{"compound": "CdS(11-20) [P6_3mc]/BeAl2O4(010) [Pnma]", "method": "ML-r2SCAN+rVV10 with HSE06 band edges", "valence band offset ΔE_v (positive if lower in BeAl2O4) [eV]": 2.3}